Surrogate-model predictions

crystal & functional & remark & work of separation [J/m²] \\
\hline
P63/mmc CrSb(0001)/Fm-3m Co(111) junction & estimated r²SCAN+rVV10 & - & 3.53 \\
I-42d CuGaSe2(110)/Fm-3m KH(110) junction & estimated r²SCAN+rVV10 & - & 1.2 \\
Fd-3m C(111) on I41/a BaAu2O4(110) & estimated r²SCAN+rVV10 & - & 2.12 \\
Cmcm HfGe2(021)/P63mc AlN(10-10) junction & estimated r²SCAN+rVV10 & this method failed a lab check: work of separation & 1.31 \\
Pnma ZrPtGe(100) on Fm-3m LiH(100) & estimated r²SCAN+rVV10 & this method failed a lab check: work of separation & 1.16 \\
Cmcm CrB(010)/Pm-3m BaZrO3(110) junction & estimated r²SCAN+rVV10 & this method failed a lab check: work of separation & 1.77 \\
Fm-3m Pd(100)/P21/c TaON(100) junction & estimated r²SCAN+rVV10 & this method failed a lab check: work of separation & 1.34 \\
Fm-3m Ac(111) on F-43m GaAs(110) & estimated r²SCAN+rVV10 & this method failed a lab check: work of separation & 1.74 \\
Fm-3m TbAs(100)/Fm-3m Pt(100) junction & estimated r²SCAN+rVV10 & - & 3.2 \\
Fm-3m NbC(100)/I4/mmm Pt2Si(112) junction & estimated r²SCAN+rVV10 & - & 2.01 \\
Im-3m Na(110)/Pm-3m RuAl(110) junction & estimated r²SCAN+rVV10 & - & 1.45 \\
Fd-3m CoAl2O4(111)/P42/mnm SnO2(101) junction & estimated r²SCAN+rVV10 & - & 2.14 \\
P-6m2 NbN(10-11)/Fm-3m Co2MnGa(110) junction & estimated r²SCAN+rVV10 & - & 3.92 \\
Fd-3m PrMg2(111) on P63/mmc Ti2AlC(0001) & estimated r²SCAN+rVV10 & - & 2.6 \\
Sr(111) on HfSi(111) (FeB structure) & estimated r²SCAN+rVV10 & this method has passed no lab check, and failed one on pairs that react & 1.62 \\
P-6m2 ZrTe(10-10)/I41/a BaMoO4(112) junction & estimated r²SCAN+rVV10 & this method failed a lab check: work of separation & 0.53 \\
Pm-3m SmRh(110)/R-3m As(0001) junction & estimated r²SCAN+rVV10 & - & 1.73 \\
Pm-3m YMg(100)/Pnma Ni2Ge(001) junction & estimated r²SCAN+rVV10 & - & 3.92 \\
R-3m B(10-11)/Pnma Ca2Ge(100) junction & estimated r²SCAN+rVV10 & - & 2.54 \\
P4/mbm Nb3Si2(111)/Fm-3m BaF2(111) junction & estimated r²SCAN+rVV10 & this method failed a lab check: work of separation & 0.85 \\
Pt(001) on LaGaO3(010) & estimated r²SCAN+rVV10 & this method failed a lab check: a work of adhesion's change between two substrates & 2.19 \\
Pnma ZrGe(110)/Cmcm NbB(001) junction & estimated r²SCAN+rVV10 & - & 3.65 \\
Fm-3m Ag(110)/Pa-3 RuS2(100) junction & estimated r²SCAN+rVV10 & this method failed a lab check: work of separation & 1.3 \\
I41/amd YSi2(101)/R-3 YI3(0001) junction & estimated r²SCAN+rVV10 & this method failed a lab check: work of separation & 0.47 \\
Im-3m K(110)/Pm-3m Na3OCl(110) junction & estimated r²SCAN+rVV10 & this method failed a lab check: work of separation & 0.36 \\
Fm-3m Cu(100)/R-3m PdCoO2(0001) junction & estimated r²SCAN+rVV10 & - & 4.52 \\
Fm-3m HoS(100)/I-42d AgInSe2(103) junction & estimated r²SCAN+rVV10 & this method failed a lab check: work of separation & 1.07 \\
La(111) on SrF2(110) & estimated r²SCAN+rVV10 & this method failed a lab check: a work of adhesion's change between two substrates & 0.9 \\
R-3c Ni3C(11-23)/I4/mcm Fe2B(001) junction & estimated r²SCAN+rVV10 & - & 4.55 \\
Fddd SrN6(011) on Fm-3m KI(110) & estimated r²SCAN+rVV10 & - & 0.24 \\
Fm-3m TiC(100)/I41/amd WB(112) junction & estimated r²SCAN+rVV10 & - & 3.75 \\
P63/mmc Zr3Al3C5(0001)/I4/m Nb21S8(100) junction & estimated r²SCAN+rVV10 & - & 2.72 \\